Estimated by a model fitted to DFT

ML-r2SCAN+rVV10 gives Sr (0001) with a Mo (111) overlayer a work of separation of 2.4 J/m².

ML-r2SCAN+rVV10 predicts that FeBO3 (0001) with a BaCl2 (001) overlayer has a work of separation of 0.9 J/m².

ML-r2SCAN+rVV10 gives R-3m B13C2(0001) on C2/c Ta2O5(100) (remark: this method failed a lab check: work of separation) a work of separation of 2.9 J/m².

ML-r2SCAN+rVV10 gives NdHg (100) with a NbB (001) overlayer a work of separation of 3.1 J/m².

ML-r2SCAN+rVV10 predicts that SrZn2As2 (0001) with an YCu5 (0001) overlayer (remark: this method failed a lab check: work of separation) has a work of separation of 1.8 J/m².

ML-r2SCAN+rVV10 predicts that PrMg2 (111) with a WB2 (0001) overlayer has a work of separation of 3.5 J/m².

ML-r2SCAN+rVV10 predicts that TiO2 (101) [P42/mnm] with a Pd7Se4 (010) overlayer (remark: this method failed a lab check: work of separation) has a work of separation of 0.8 J/m².

ML-r2SCAN+rVV10 gives K3Sb (0001) with a WSi2 (110) overlayer (remark: this method failed a lab check: work of separation) a work of separation of 0.8 J/m².

ML-r2SCAN+rVV10 predicts that the Na (110)/N-terminated Ti3AlN (001) (antiperovskite type) interface (remark: this method has passed no lab check, and failed one on pairs that react) has a work of separation of 0.8 J/m².

ML-r2SCAN+rVV10 gives Ga(010) on TaN-ended Ta2N(10−11) (ε-Fe2N structure) (remark: this method has passed no lab check, and failed one on pairs that react) a work of separation of 2.3 J/m².

ML-r2SCAN+rVV10 gives ZnO (10-10) with a Ni3Si (100) overlayer (remark: this method failed a lab check: work of separation) a work of separation of 2.1 J/m².

ML-r2SCAN+rVV10 gives the Pd (111)/N-terminated Ta2N (−12−11) (ε-Fe2N type) interface (remark: this method has passed no lab check, and failed one on pairs that react) a work of separation of 3.9 J/m².

ML-r2SCAN+rVV10 predicts that Pm-3m SrTl(100) on P63/mmc Tl(10-11) has a work of separation of 1.1 J/m².

ML-r2SCAN+rVV10 predicts that Ca2AsI (10-14) with an YZn (110) overlayer (remark: this method failed a lab check: work of separation) has a work of separation of 0.9 J/m².

ML-r2SCAN+rVV10 predicts that TiAl(101) on ZrSi2(001) (C49 structure) (remark: this method has passed no lab check, and failed one on pairs that react) has a work of separation of 3.1 J/m².

ML-r2SCAN+rVV10 gives I4/mmm ZrH2(101) on I4/mmm HfH2(101) a work of separation of 3 J/m².

ML-r2SCAN+rVV10 gives RuO2 (110) with a Ta2AlC (0001) overlayer a work of separation of 4.9 J/m².

ML-r2SCAN+rVV10 predicts that La2O2S (0001) with a Ni (110) overlayer (remark: this method failed a lab check: work of separation) has a work of separation of 1.9 J/m².

ML-r2SCAN+rVV10 predicts that the AgMg (110)/LaPO4 (010) (monazite type) interface (remark: this method failed a lab check: a work of adhesion's change between two substrates) has a work of separation of 0.6 J/m².

ML-r2SCAN+rVV10 gives F-43m GaSb(100) on I4/m Ba2CaWO6(110) a work of separation of 1.4 J/m².

ML-r2SCAN+rVV10 gives Ta4AlC3 (0001) with a CoGe2 (110) overlayer a work of separation of 4.4 J/m².

ML-r2SCAN+rVV10 gives the CuAu (101)/ZnTiO3 (0001) (ilmenite type) interface (remark: this method failed a lab check: a work of adhesion's change between two substrates) a work of separation of 1 J/m².

ML-r2SCAN+rVV10 gives Ag2SiS3 (10-1) with an AgScO2 (0001) overlayer a work of separation of 0.9 J/m².

ML-r2SCAN+rVV10 gives Fm-3m HfB12(110) on Pm-3m HoMg(110) a work of separation of 4.1 J/m².